AgMg(110)/lanthanum aluminate (112̄0) stack / ML-r2SCAN+rVV10 with HSE06 band edges / Schottky barrier to the conduction band: 1.08 eV
potassium(110)/scandium oxide (110) stack / ML-r2SCAN+rVV10 with HSE06 band edges / Schottky barrier to the conduction band: 1.18 eV
strontium(111)/rutile-type germanium dioxide (100) stack / ML-r2SCAN+rVV10 with HSE06 band edges / Schottky barrier to the conduction band: -0.19 eV
osmium(0001)/Sr-terminated strontium stannate (010) stack / ML-r2SCAN+rVV10 with HSE06 band edges / Schottky barrier to the conduction band: 0.52 eV